Properties predicted by machine learning (not simulated directly):

crystalline TaZr on an amorphous HfO2 substrate, with 2 interfacial O atoms per nm²; ML-DFT (r2SCAN) (remark: a learned potential made the glass; this method failed a lab check); Φm,eff: 3.64 eV
crystalline IrPt on amorphous Al2O3 with 4.5 O/nm² between them; ML-DFT (r2SCAN) (remark: a learned potential made the glass; this method failed a lab check); Φm,eff: 6.26 eV
crystalline Pt3Ta on amorphous Al2O3 with 2 O/nm² between them; ML-DFT (r2SCAN) (remark: a learned potential made the glass; this method failed a lab check); Φm,eff: 5.10 eV
Ga3Cu on an amorphous ZrO2 substrate, with 7 interfacial O atoms per nm²; ML-DFT (r2SCAN) (remark: a learned potential made the glass; this method failed a lab check); Φm,eff: 4.45 eV
crystalline Nb3ZrN4 on an amorphous HfSiO4 substrate; ML-DFT (r2SCAN) (remark: a learned potential made the glass; this method failed a lab check); Φm,eff: 4.28 eV
BaMo on an amorphous Al2O3 substrate, with 7 interfacial O atoms per nm²; ML-DFT (r2SCAN) (remark: a learned potential made the glass; this method failed a lab check); Φm,eff: 3.15 eV
crystalline V3NbN4 on an amorphous SiO2 substrate; ML-DFT (r2SCAN) (remark: a learned potential made the glass; this method failed a lab check); Φm,eff: 3.74 eV
crystalline Ti3ZrC4 on an amorphous Al2O3 substrate; ML-DFT (r2SCAN) (remark: a learned potential made the glass; this method failed a lab check); Φm,eff: 4.61 eV
Pt3Rh on an amorphous HfO2 substrate; ML-DFT (r2SCAN) (remark: a learned potential made the glass; this method failed a lab check); Φm,eff: 5.06 eV
Tc3Ag on amorphous HfSiO4; ML-DFT (r2SCAN) (remark: a learned potential made the glass; this method failed a lab check); Φm,eff: 4.18 eV
Rh3Mo on amorphous Al2O3; ML-DFT (r2SCAN) (remark: a learned potential made the glass; this method failed a lab check); Φm,eff: 4.63 eV
LaTa on an amorphous Al2O3 substrate; ML-DFT (r2SCAN) (remark: a learned potential made the glass; this method failed a lab check); Φm,eff: 3.38 eV
CoMg on an amorphous HfO2 substrate, with 2 interfacial O atoms per nm²; ML-DFT (r2SCAN) (remark: a learned potential made the glass; this method failed a lab check); Φm,eff: 3.47 eV
BiTa on amorphous HfO2 with 7 O/nm² between them; ML-DFT (r2SCAN) (remark: a learned potential made the glass; this method failed a lab check); Φm,eff: 4.47 eV
largely disordered RhPt on amorphous ZrO2; ML-DFT (r2SCAN) (remark: a learned potential made the glass; this method failed a lab check); Φm,eff: 5.06 eV
largely disordered La on amorphous ZrO2; ML-DFT (r2SCAN) (remark: a learned potential made the glass; this method failed a lab check); Φm,eff: 3.56 eV